Values estimated by a neural network for known or invented materials:

ML-r²SCAN+rVV10 run on cubic Ir(100)/tetragonal SrO2(001) (remark: this method failed a lab check) finished: separation work = 2.2 J m⁻²
ML-r²SCAN+rVV10 run on cubic Cu3Au(100)/cubic KBr(110), fit 3 (remark: this method failed a lab check) finished: separation work = 0.5 J m⁻²
ML-r²SCAN+rVV10 run on hexagonal K3P(0001)/tetragonal MgSb2O6(100) (remark: this method failed a lab check) finished: separation work = 1.2 J m⁻²
ML-r²SCAN+rVV10 run on Pnma NdScO3(100) on Pa-3 ZnSe2(110) (remark: this method failed a lab check) finished: separation work = 1.0 J m⁻²
ML-r²SCAN+rVV10 run on cubic Al(111)/hexagonal Tl(10-10) (remark: this method failed a lab check) finished: separation work = 1.0 J m⁻²
ML-r²SCAN+rVV10 run on tetragonal TaNi2(112)/cubic Cu(100) (remark: this method failed a lab check) finished: separation work = 3.9 J m⁻²
ML-r²SCAN+rVV10 run on Pm-3m SmRh(100) on R-3m RbSmS2(0001) (remark: this method failed a lab check) finished: separation work = 0.3 J m⁻²
ML-r²SCAN+rVV10 run on tetragonal Na2HgO2(110)/tetragonal XeIF7(112) (remark: this method failed a lab check) finished: separation work = 0.4 J m⁻²